Calculated results with some random noise added

approximate HSE06 predicts that La at a site normally held by Hf immediately neighbouring the La-on-Hf substitution in ferroelectric orthorhombic HfO2 (remark: the host may rearrange around La_Hf–La_Hf(+2); the host may rearrange around La_Hf(+2)) has a binding energy (positive if they attract) (Fermi level at the host's own trapped hole's level) of 0.11 eV.

approximate HSE06 gives gallium replacing a silicon atom next to magnesium at a silicon site in 4H-SiC in P63mc a position of the -2/-3 level above the VBM of 2.44 eV.

approximate r2SCAN predicts that Cl hopping via vacancies in Ga2O3 in C2/m (β-phase, on O's site, paired with a vacancy of O, charge +3) (remark: The guest and the vacancy have formal charges of one sign, so they may repel, and be kept together only by the definition) has an activation energy for migration (along [0 1 0]) of 2.25 eV.

approximate HSE06 predicts that a complex of C on the O site and Sr on the Hf site in Hf0.5Zr0.5O2 in hafnia's polar orthorhombic form, with Hf and Zr in alternate (001) planes has a reaction energy gain for C_O(-1) + Sr_Hf(-2) → C_O–Sr_Hf(-3) of -0.22 eV.

approximate HSE06 predicts that a complex of an Al_Si substitution and germanium substituting for silicon in β-Si3N4 (remark: Al_Si–Ge_Si(-3) has rearranged away from the named sites; some electrons of Al_Si–Ge_Si(-3) may be the host's own) has a (-1/-3) level measured from the valence band maximum of 5.65 eV.

approximate HSE06 predicts that the nearest-neighbour pair of one Ge atom in place of a host Al atom and substitutional Zr on the Al site in wurtzite AlN has a ε(0/-1) − E_V of 4.2 eV.

approximate HSE06 gives the Cl_O-Mg_Zr pair in monoclinic ZrO2 a defect-pair binding energy for Cl_O(0) + Mg_Zr(-2) → Cl_O–Mg_Zr(-2) of 0.81 eV.

approximate HSE06 gives a Hf_Al substitution beside F in place of one O atom in alpha-Al2O3 in R-3c a fixed-charge binding energy (q = +2) of -0.46 eV.